Estimates, from a fitted model

For each compound: ML-estimated Debye characteristic temperature [K]; ML-estimated highest Γ-point phonon frequency [cm⁻¹]; ML-estimated bulk modulus [gigapascals]; ML-estimated Young modulus [gigapascals]; ML-estimated formation enthalpy [eV per atom]
monoclinic Fe2H2TeSO9 (P21/m, #11) | 379 2000 58 79 -1.4
Ni0.95Mo0.05Si2 | 486 380 156 169 -0.31
Co4Ru3Se16 | 342 300 114 160 -0.43
LaBaAl4Ge2 | 331 350 62 94 -0.55
Pd3Cu2S | 243 310 133 107 -0.25
LaAg0.097Cu0.873Sb2 | 236 170 72 79 -0.80
Si2AgAsS3 | 252 570 37.2 48.9 -0.50
Cu2.7Ag0.3SbSe4 | 229 220 61 56 -0.21
RbNaMoH6O6 | 321 3000 29.8 37.3 -1.5
KNa2P | 316 190 25.6 35.8 -0.46
BP2Sn | 370 740 79 124 -0.18
Ru0.9Co0.1O2 | 545 740 267 248 -1.1
Mg3B6GeC7 | 812 1300 140 234 -0.11
Ca7Ir6O22Pm2 | 397 690 162 152 -2.2
Sb2AlRh5 | 294 330 187 187 -0.62
BaCu4N2 | 259 630 79 77 -0.12